triclinic KZn₄Cu₂Ni₂Sb₂Se₁₁ in P1̄
functional: ML-r2SCAN+rVV10
κL (avg., isotopically pure, 300 K, r2SCAN-BTE): 0.95 W/m·K

cubic ScCuZn₂(110) surface in Fm3̄m
functional: ML-r2SCAN
work function Φ: 3.94 eV

monoclinic K₃Si₂Se₄(110) surface in C2/c
functional: ML-r2SCAN
E_surf: 0.24 J/m^2

Nd2SnO5 in C2/c, (20-1) surface
functional: ML-r2SCAN
remark: 4f levels left out
ionisation energy: 6.03 eV

a-YBSiOxNy (Y:B:Si = 40:34:26, O:N = 80:20)
functional: ML-r2SCAN
remark: a learned potential made the glass
static dielectric constant ε0: 10.9

a-Pb₀.₃₈Si₀.₃₂Al₀.₃O₁.₄₇
functional: ML-r2SCAN with HSE06's shift
remark: a learned potential made the glass; this method failed a lab check
estimated optical gap E_opt from Tauc extrapolation: 3.97 eV

hexagonal Be₅ZnHgTe₇ in P6₃
functional: ML-r2SCAN+rVV10
estimated band gap: 1.85 eV

trigonal Sc₂CdTe₄ in P3̄1c
functional: ML-r2SCAN+rVV10
estimated band gap: 0.43 eV

PdGa₅ on Si (001), with N segregation
functional: ML-r2SCAN
interfacial energy γ: 0.50 J/m^2

Ru(0001) on Ta-ended Ta2AlC(0001) (211 MAX structure)
functional: ML-r2SCAN+rVV10
remark: this method failed a lab check
work of separation (WoS): 6.12 J/m^2

crystalline Ti3CoN4 on amorphous ZrO2
functional: ML-r2SCAN
remark: a learned potential made the glass; this method failed a lab check
effective gate work function φm,eff: 3.76 eV

TlHgTe in C2/m
functional: ML-HSE06
estimated band gap: 0.47 eV

tetragonal Sc₃GaO₄ in P4/mmm
functional: ML-r2SCAN
remark: without LO-TO splitting
highest Γ-point phonon frequency: 587 1/cm

cubic Zr₃Pt₂ in P4₁32, migration of the Zr vacancy, path: the easiest
functional: ML-r2SCAN on a learned potential's paths
migration energy ΔEm: 0.97 eV

CuZn on O-terminated diamond (110)
functional: ML-r2SCAN
interfacial energy γ: 1.06 J/m^2

triclinic Sr₂V₂In₃FePd₅ in P1̄
functional: ML-r2SCAN
shear modulus μ: 27.9 GPa

interface between TiN (001) and MgCO₃ (101̄4)
functional: ML-r2SCAN+rVV10
remark: this method failed a lab check
work of separation (WoS): 0.52 J/m^2

a-As₁₈Ge₂₂Se₁₅Te₄₅
functional: ML-r2SCAN+D3
remark: a learned potential made the glass
energy of formation: 0.04 eV/atom

a-Ag₄₈Ge₅₀P₂
functional: ML-r2SCAN+rVV10
remark: a learned potential made the glass
mass density ρm: 7.58 g/cc

perovskite LaLuO₃ (001)/tetragonal FeGa₃ (001) heterojunction
functional: ML-r2SCAN+rVV10 with HSE06 band edges
valence-band offset (LaLuO₃ minus FeGa₃): -3.02 eV

trigonal TiS₂ (0001) grown on cubic RbGeI₃ (100)
functional: ML-r2SCAN+rVV10
remark: this method failed a lab check
work of interfacial separation: 0.23 J/m^2

LaSc₀.₂₅In₀.₇₅O₃–SrSn₀.₂₅Ti₀.₇₅O₃ heterointerface, strained to PbHf₀.₂₅Sn₀.₇₅O₃ (001)
functional: an ML model of a dielectric-dependent hybrid + SOC
remark: this method failed a lab check
conduction-band offset (SrSn₀.₂₅Ti₀.₇₅O₃ minus LaSc₀.₂₅In₀.₇₅O₃): -1.91 eV

Gd2(SO4)3 in C2/c
functional: ML-HSE06
ion-clamped dielectric constant: 2.67

monoclinic NiGeIn(001) surface in P2₁/c
functional: ML-r2SCAN
r²SCAN adsorption energy of NH₃: -0.64 eV